We used a machine-learned model to estimate what the named method would give for every value below; these are not calculations or measurements. Some random noise has been added.

We report the surrogate HSE06 interstitial-to-cluster binding energy for a vacancy with three B on neighbouring lattice sites in Si after capturing interstitial Li (remark: all defects neutral) as about 2.2 eV.
The neutral-state binding energy that surrogate HSE06 assigns to the Au_Ge substitutional defect as a nearest neighbour of Fe occupying one Ge site in SiGe, ordered as zinc blende (the real alloy is random) is 0.4 eV.
As for one Cr atom in an interstitial position held at a vacant site bordered by two Al in substitutional positions in silicon (remark: all defects neutral), the interstitial-to-cluster binding energy with surrogate HSE06 comes out at 2.4 eV.
Evaluating the defect-pair binding energy for substitutional Si in the first coordination shell of one Nb atom in an interstitial position in Ge (remark: all defects neutral) with surrogate HSE06 gives about 0.37 eV.
Estimated interstitial trapping energy (energy before capture minus energy after, neutral charge states throughout) for a dopant-vacancy complex of composition NV in germanium after capturing interstitial Hf (surrogate HSE06): about 4.59 eV.
The value we adopt for the surrogate HSE06 capture energy (drop in energy on adding one neutral interstitial to the neutral cluster) of a single Pt interstitial bound to the SbV cluster in Ge (Fd-3m) is 4.1 eV.
If you need the pairing energy (isolated neutral defects minus neutral pair, positive if bound) for the Pt_i defect directly beside the Fe_Si substitutional defect in Si, surrogate HSE06 gives about 1.76 eV.
As for a single Cu interstitial adjacent to Sc occupying one Si site in Si (Fd-3m), the association energy (energy released on pairing, with all species neutral) with surrogate HSE06 comes out at 2.70 eV.
The surrogate HSE06 prediction for the neutral-pair binding energy (positive when the pair is more stable than its separate neutral parts) of one In atom in place of a host Ge atom and In occupying one Ge site side by side in SiGe (F-43m) is 0.50 eV.
The interstitial trapping energy (energy before capture minus energy after, neutral charge states throughout) obtained with surrogate HSE06 for a cluster of one Zn substituted next to a vacancy in Ge (Fd-3m) after capturing one Co atom in an interstitial position is 2.93 eV.
